Learned estimates of DFT results:

At the ML-r2SCAN level, the W impurity in Al at T = 650 K shows a free energy of grain boundary segregation of -0.4 eV.